A fitted model's guesses (not simulated directly).

According to ML-r2SCAN+U, ZrTa2O6 in C2/m has an effective mass (holes) of 1.04 mₑ.